Machine-learning estimates, not calculations

Formula & Functional & Remark & Work of separation W_sep [J m-2] \\
\hline
RbTmO2(10-11) covered by Ni2Si(101) & ML-r²SCAN+rVV10 & this method failed a lab check: work of separation & 0.72 \\
P21212 Pd7Se4(100) on C2 Ni5Ge3(110) & ML-r²SCAN+rVV10 & - & 2.78 \\